{"formula": "CuIn5S8", "sg": "C2", "case": "missing Cu atom", "xc": "ML-r2SCAN with HSE06 band edges", "remark": "further charges may be stable", "(-/0) thermodynamic transition level above the valence band edge [eV]": 0.20}
{"formula": "Na2AgNbS4", "sg": "Fddd", "case": "Nb antisite on the Ag site", "xc": "ML-HSE06", "remark": "further charges may be stable", "(-/0) thermodynamic transition level above the valence band edge [eV]": 2.79}
{"formula": "Ca3Zn3Te2O12 garnet", "case": "F substituting for O", "xc": "ML-HSE06", "remark": "further charges may be stable", "(-/0) thermodynamic transition level above the valence band edge [eV]": 3.65}
{"formula": "Ca6Bi2AsP", "sg": "P2_1/c", "case": "Pd substituting for Ca", "xc": "ML-r2SCAN+rVV10 with HSE06 band edges", "remark": "further charges may be stable", "(-/0) thermodynamic transition level above the valence band edge [eV]": 0.57}
{"formula": "CaEuGaGe2O8", "sg": "Imm2", "case": "Ga on Ge's site", "xc": "ML-DD-RSH-CAM", "remark": "further charges may be stable", "(-/0) thermodynamic transition level above the valence band edge [eV]": 2.37}
{"formula": "Sc2Sn2O5", "sg": "P2/c", "case": "O interstitial", "xc": "ML-HSE06", "remark": "further charges may be stable", "(-/0) thermodynamic transition level above the valence band edge [eV]": 1.07}
{"formula": "Sr7V3SnN11", "sg": "P-3", "case": "vanadium antisite on the N site", "xc": "ML-r2SCAN with HSE06 band edges", "remark": "further charges may be stable", "(-/0) thermodynamic transition level above the valence band edge [eV]": 2.31}
{"formula": "Ga5As3S3", "sg": "Pmm2", "case": "Mn substituting for Ga", "xc": "ML-HSE06", "remark": "further charges may be stable", "(-/0) thermodynamic transition level above the valence band edge [eV]": 0.28}
{"formula": "Nb2Pd3Se8", "sg": "Pbam", "case": "N substituting for Se", "xc": "ML-r2SCAN with HSE06 band edges", "remark": "further charges may be stable", "(-/0) thermodynamic transition level above the valence band edge [eV]": 0.44}
{"formula": "WS2", "sg": "R3m", "case": "N substituting for S", "xc": "ML-HSE06", "remark": "further charges may be stable", "(-/0) thermodynamic transition level above the valence band edge [eV]": 0.10}
{"formula": "MgPt3O6", "sg": "Cmmm", "case": "O vacancy", "xc": "ML-r2SCAN with HSE06 band edges", "remark": "further charges may be stable", "(-/0) thermodynamic transition level above the valence band edge [eV]": 0.46}
{"formula": "LiCaUS4", "sg": "Imma", "case": "As substituting for S", "xc": "ML-DD-RSH-CAM", "remark": "further charges may be stable", "(-/0) thermodynamic transition level above the valence band edge [eV]": 2.00}